orthorhombic BaGdAlO4 (P2_12_12_1, No. 19) was studied in ML-r²SCAN, where its bulk modulus equals 118 GPa.
Interstitial Cl in Sb8Se9S3 (P-1) was studied in an ML model of the study of a defect (r²SCAN+rVV10, against HSE06's band edges) (remark: further charges may be stable), where its defect's formation energy in mid-gap, under the growth that favours it equals 1.0 eV.